Source of all values: a machine-learned model estimating the named method's output, not calculations or measurements. Some random noise has been added.

Note on the Cu interstitial at the interface of Cr3Ga on Si(110) (remark: an idealized interface): segregation energy (negative when the best interface site is more stable than a site inside the semiconductor) with ML-estimated r2SCAN is -1.79 eV.
The table lists the ML-estimated r2SCAN dopant segregation energy (best interface site relative to the semiconductor interior, negative if the interface is preferred) for a single Mn interstitial in the interfacial region of Er5Si3/SiGe(001) (remark: an idealized interface) as -2.7 eV.
At the ML-estimated HSE06 level, the total complex binding energy (summed formation energies of the neutral constituents minus that of the neutral cluster) for the NGe3V complex in silicon is 3.9 eV.
For the Cd-on-Be substitution and W on the Be sublattice in adjacent positions in the wurtzite BeO lattice, ML-estimated HSE06 gives the neutral complex binding energy as about 0.7 eV.
Evaluating the dopant segregation energy for an interstitial F atom in the interfacial region of CuS2/Si(001) (remark: an idealized interface) with ML-estimated r2SCAN gives about -1.5 eV.
[ML-estimated r2SCAN] The best-site segregation energy for an interstitial Ru atom at the boundary between Ge(001) and a film of Hf3Rh5 (relaxed from COD 1523697) (remark: an idealized interface) is -2.5 eV.
If ML-estimated HSE06 is used for substitutional Br on the S site with interstitial Cl as its nearest neighbour in bulk 2H-WS2 (remark: all defects neutral), the resulting pair binding energy is 0.9 eV.
The ML-estimated r2SCAN functional places the relaxed interfacial work of separation for the TiN(001)/B-ended Ta2B(001) (CuAl2 structure) junction incorporating 10.5 atoms/nm² of C (remark: not checked against measurements) at about 0.5 J/m².
In this work, the defect-pair binding energy for the O vacancy directly beside Sc at an interstitial site in rock-salt MgO (remark: all defects neutral) at the ML-estimated HSE06 level is about 3.8 eV.
Note that the ML-estimated HSE06 binding energy (separated minus paired, all defects neutral) for Cd on the Ge sublattice directly beside Ni occupying one Ge site in Ge is about 0.6 eV.
Question: For the B interstitial added to a vacancy with four Te on neighbouring lattice sites in Si, what is the trapping energy (energy released when the neutral cluster binds one more neutral interstitial) in ML-estimated HSE06? Answer: 1.0 eV.
For a system consisting of a pair of adjacent defects in monolayer MoSe2 comprising a single H atom replacing Se and an added Na atom on top of the layer, the ML-estimated HSE06 neutral-state binding energy is 1.9 eV.
